{"compound": "CuCd3O4", "space_group": "Pm-3m, no. 221", "method": "ML-r²SCAN", "elastic modulus [GPa]": 154}
{"compound": "Pu4ZrO10", "space_group": "R-3m, no. 166", "method": "ML-r2SCAN shifted to the HSE06 gap", "limiting efficiency of a 0.5-micrometre-thick solar cell based on the direct absorption spectrum [%]": 3.8}